Please note that all values here are machine-learned estimates of the indicated method's results, not actual calculations or measurements. Some random noise has been added.

With surrogate r2SCAN, the dopant segregation energy (positive if the dopant prefers the semiconductor interior to every interface site) for an interstitial Fe atom located at the SiGe(110)/Yb (fcc) boundary (remark: an idealized interface) is about -1.4 eV.
Density functional theory with surrogate r2SCAN puts the segregation energy (best interface site versus semiconductor bulk, negative values favour pile-up) for substitutional Ga on the Ge site at the interface of Ge(111) with an overlayer of Hf3Si2 (remark: an idealized interface) at about -0.3 eV.
We consider the N-on-Ge substitution located at the Ge(001)/Al boundary (remark: an idealized interface), for which the surrogate r2SCAN interfacial dopant segregation energy is -3.10 eV.
For Zn on a host lattice site at the plane of contact between ZrGe2 (C49) and Si(001) (remark: an idealized interface), we find the surrogate r2SCAN interfacial dopant segregation energy to be about -1.5 eV.
Surrogate r2SCAN predicts the bulk-to-interface transfer energy (dopant energy at the best interface site minus that in the semiconductor) for one Ni atom in an interstitial position at the plane of contact between YS and SiGe(001) (remark: an idealized interface) to be -0.8 eV.
With surrogate r2SCAN, the best-site segregation energy for Mo3Ge (A15) on Ge(111) with the H_i defect at the interface (remark: an idealized interface) is -1.3 eV.
Using surrogate r2SCAN, we find that the interfacial dopant segregation energy for one Zn atom in place of a host Ge atom at the amorphous Ti0.8Zr0.2O2/Ge(001) interface (remark: an idealized interface; a learned potential made the glass) is 0.0 eV.
Result for the Hf3Si2 (U3Si2 type)/Ge(111) heterointerface hosting substitutional In (remark: an idealized interface), surrogate r2SCAN level, segregation energy (minimum dopant energy over interface sites minus its energy within the semiconductor): -0.9 eV.
Here the solute segregation energy (energy with the dopant at its preferred interface site less that with it in the semiconductor) for Sn at a site normally held by Ge at the plane of contact between YSi (CrB type) and Ge(001) (remark: an idealized interface) is given by surrogate r2SCAN as -0.62 eV.
Within surrogate r2SCAN, the dopant segregation energy for the amorphous La0.9Ga0.1O1.5/SiGe(001) heterointerface hosting the Se_Si substitutional defect (remark: an idealized interface; a learned potential made the glass) comes to about -0.52 eV.
